Machine-learning estimates, not calculations

ML-HSE06 hybrid DFT gives a Cl–Cr defect pair (Cl_{Si}–Cr_{C}) in 4H-SiC a pairing energy for Cl_{Si} (q = +2) + Cr_{C} (q = +1) ⇌ (Cl_{Si}–Cr_{C}) (q = +3) (positive means attraction) of 1.22 eV. surrogate HSE06 hybrid DFT predicts that an I–W defect pair (I_{O}–W_{Hf}) in monoclinic HfO2 (P21/c) has a pairing energy for I_{O} (q = +1) + W_{Hf} (q = 0) ⇌ (I_{O}–W_{Hf}) (q = +1) (positive means attraction) of 0.68 eV.